Neural-network predictions for materials that may not exist (not calculations)

[ML-r2SCAN] Pd3Ni on HfO2 (remark: a learned potential made the glass): unrelaxed work of separation = 1.49 J/m²
[ML-r2SCAN] crystalline IrNb on HfO2 (remark: a learned potential made the glass): unrelaxed work of separation = 3.78 J/m²
[ML-r2SCAN] crystalline HfWN2 on Al2O3, interfacial oxygen 7 nm⁻² (remark: a learned potential made the glass): unrelaxed work of separation = 3.92 J/m²
[ML-r2SCAN] Cu3W on Al2O3 (remark: a learned potential made the glass): unrelaxed work of separation = 1.17 J/m²
[ML-r2SCAN] crystalline Hf3V on amorphous HfO2 (remark: a learned potential made the glass): unrelaxed work of separation = 4.18 J/m²
[ML-r2SCAN] crystalline V3Zr on Al2O3, interfacial oxygen 4.5 nm⁻² (remark: a learned potential made the glass): unrelaxed work of separation = 2.59 J/m²
[ML-r2SCAN] crystalline Ag3Cu on HfO2, interfacial oxygen 4.5 nm⁻² (remark: a learned potential made the glass): unrelaxed work of separation = 2.91 J/m²
[ML-r2SCAN] LaLu on Al2O3 (remark: a learned potential made the glass): unrelaxed work of separation = 3.66 J/m²
[ML-r2SCAN] crystalline WAlC2 on SiO2 (remark: a learned potential made the glass): unrelaxed work of separation = 0.99 J/m²
[ML-r2SCAN] largely disordered Hf3Cu on amorphous Al2O3 (remark: a learned potential made the glass): unrelaxed work of separation = 4.04 J/m²
[ML-r2SCAN] crystalline TaTi on HfO2, interfacial oxygen 2 nm⁻² (remark: a learned potential made the glass): unrelaxed work of separation = 3.74 J/m²
[ML-r2SCAN] largely disordered Zr3Al on Al2O3, interfacial oxygen 4.5 nm⁻² (remark: a learned potential made the glass): unrelaxed work of separation = 2.85 J/m²
[ML-r2SCAN] crystalline TiN on HfSiO4, interfacial oxygen 7 nm⁻² (remark: a learned potential made the glass): unrelaxed work of separation = 3.25 J/m²
[ML-r2SCAN] LuBi on Al2O3 (remark: a learned potential made the glass): unrelaxed work of separation = 1.57 J/m²
[ML-r2SCAN] Y3Rh on amorphous Al2O3 (remark: a learned potential made the glass): unrelaxed work of separation = 3.42 J/m²
[ML-r2SCAN] PbZr on ZrO2 (remark: a learned potential made the glass): unrelaxed work of separation = 1.66 J/m²